Estimated by a model fitted to DFT

formula & theory & remark & ideal work of separation [J m⁻²] \\
\hline
Pnnm Pd2B(010)/Pmmn Cu3Ge(100) interface & surrogate r2SCAN+rVV10 & - & 2.45 \\
Cmce Ga(100)/P6/mmm MgB2(10-11) interface & surrogate r2SCAN+rVV10 & - & 1.8 \\
TaC(001) covered by Ga(010) & surrogate r2SCAN+rVV10 & this method has passed no lab check, and failed one on pairs that react & 1.64 \\
Bi2O3(−101) covered by Mo(110) & surrogate r2SCAN+rVV10 & this method failed a lab check: a work of adhesion's change between two substrates & 2.06 \\
Fm-3m Co(111)/Fm-3m Rb2TeCl6(111) interface & surrogate r2SCAN+rVV10 & this method failed a lab check: work of separation & 0.76 \\
Fm-3m Al(100)/P-1 Ca2V2O7(001) interface & surrogate r2SCAN+rVV10 & this method failed a lab check: work of separation & 0.86 \\
Pbcn Mo2C(111)/I4/mmm TaNi2(001) interface & surrogate r2SCAN+rVV10 & - & 4.55 \\
P63/mmc Pm(0001)/Fm-3m TbTe(100) interface & surrogate r2SCAN+rVV10 & - & 1.66 \\
P63/mmc Cd(0001)/I41md NbP(103) interface & surrogate r2SCAN+rVV10 & - & 1.15 \\
Fm-3m NbN(100)/Fd-3m LiGa(111) interface & surrogate r2SCAN+rVV10 & - & 1.3 \\
P6/mmm CoSn(10-10) on P21/m ZrS3(001) & surrogate r2SCAN+rVV10 & this method failed a lab check: work of separation & 0.99 \\
P-6m2 WC(10-10)/Cmcm TiSi2(010) interface & surrogate r2SCAN+rVV10 & - & 4.06 \\